# Predictions of a model fitted to DFT for real and hypothetical materials

Task: estimate the ML-r2SCAN result for a film of Ba on InP(110).
Answer: interfacial energy γ -2.20 J/m2